Approximate values from a learned model for real and hypothetical materials (not first-principles results):

ML-r2SCAN+rVV10 run on SrTa4O11 (10-12) grown on Cu3TaTe4 (110) (remark: this method failed a lab check) finished: W_sep = 0.72 J/m2